Formula  Space group  Case  Functional  Remark  Result
Pm-3n Mo3Ga(100) on P63/mmc CuAlO2(10-10)  -  -  ML-r2SCAN+rVV10 with HSE06 band edges  this method failed a lab check  electron barrier 1.5 eV
Cu23 Li2 O24  P2/m  -  ML-r2SCAN+U  -  energy of formation -0.9 eV per atom
a-Si0.61As0.33Sn0.06  -  -  ML-r2SCAN+rVV10  a learned potential made the glass  formation energy 0.1 eV/atom
Na2Zn2(C2O4)3·2H2O  P21/c  -  ML-r2SCAN+rVV10  -  bulk modulus 44 GPa
Mg1 Se2 Zn1  I-42d  Gd substituting for Mg (Gd_Mg)  ML-HSE06  further charges may be stable; 4f levels left out  transition level above valence band (+1/0) 3.0 eV
NbRhTe4 homobilayer  -  -  ML-r2SCAN+rVV10  this method failed a lab check  work of separation 0.37 J/m²
TaRh3/InAlAs2(001) metal-semiconductor junction  -  -  ML-r2SCAN with HSE06 band edges  this method failed a lab check  electron barrier 0.7 eV
Au3In on CdTe(110)  -  -  ML-r2SCAN  -  interface energy 0.4 J/m²
Mn  P63/mmc  dilute W solute  ML-r2SCAN  -  heat of solution from its element 0.5 eV
Rh3Ru4Zn  Pmmm  -  ML-r2SCAN  -  plasma frequency 5.6 eV
Br1 C12 Fe13 O3  Cccm  -  ML-r2SCAN+rVV10  -  estimated band gap 0.0 eV
In0.5Ga0.5As0.875Sb0.125/GaSb heterojunction, (001) orientation, at the in-plane lattice constant of In0.35Ga0.65As  -  -  ML-HSE06+SOC  this method failed a lab check  electron barrier from the first layer into the second 0.8 eV